Q: What does ML-DFT (r2SCAN) give for La2Ga4Sn9Mo3Pd (R-3m)?
A: The shear modulus is 51 GPa.

Q: What does ML-DFT (r2SCAN) give for Mn6InGe (Cmmm)?
A: The shear modulus is 53 GPa.

Q: What does ML-DFT (r2SCAN) give for Sc6RuN4 (I4/mmm)?
A: The shear modulus is 108 GPa.

Task: estimate the ML-DFT (r2SCAN) result for CeCoGa (C2/m).
Answer: shear modulus 45.7 GPa